Surrogate-model predictions

Task: estimate the ML-estimated r2SCAN+rVV10 result for cubic HoTl (111) on a monoclinic Ta2O5 (110) substrate (remark: this method failed a lab check: work of separation).
Answer: ideal work of separation (W_sep) 2.23 J/m²

Q: What does ML-estimated r2SCAN+rVV10 give for cubic ZrC (100) on a trigonal Se (10-10) substrate (remark: this method failed a lab check: work of separation)?
A: The ideal work of separation (W_sep) is 1.14 J/m².